{"compound": "Ba4SrLaIn2", "space_group": "P21/m", "method": "ML-DFT-PBEsol", "predicted bandgap energy [eV]": 0.00}
{"compound": "amorphous Cu-La (44 at.% La, balance Cu)", "method": "ML-DFT (r2SCAN)", "remark": "a learned potential made the glass", "density [g/cm3]": 7.00}
{"compound": "ordered Al1.5In0.5BiB3O9", "space_group": "R3m", "system": "Li substitutional on Al, in the growth regime where the defect forms most readily", "method": "ML-r2SCAN with HSE06 band edges", "remark": "further charges may be stable", "defect formation energy E^f for a mid-gap Fermi level [eV]": 0.47}
{"compound": "ScInO3", "space_group": "R-3", "system": "In self-interstitial, in the growth regime where the defect forms most readily", "method": "ML-r2SCAN with HSE06 band edges", "remark": "further charges may be stable", "defect formation energy E^f for a mid-gap Fermi level [eV]": 1.83}